Values estimated by a neural network for materials that may not exist:

| Compound | Space group | System | Functional | Remark | Result |
|---|---|---|---|---|---|
| Zn2TeSe | I-42d | H_i defect | an ML model of the study of a defect (r2SCAN, against HSE06's band edges) | further charges may be stable | energy of formation of the defect with the Fermi energy at the gap centre, in the growth limit that favours it 2.17 eV |
| YScO3/SrSnO3 on Ba0.5Pb0.5TiO3(001) | - | - | an ML model of a dielectric-dependent hybrid+SOC | this method failed a lab check | hole barrier from YScO3 into SrSnO3 0.85 eV |